Estimates, from a fitted model

For each compound: ML-estimated work function [eV]; ML-estimated room-temperature thermal conductivity [W/(m K)]; ML-estimated rigidity [GPa]; ML-estimated average volume per atom [Å³ per atom]
Li1 Se4: 4.96, 1.08, 11.0, 24
Nb2 Si1: 4.11, 27.5, 115, 16.3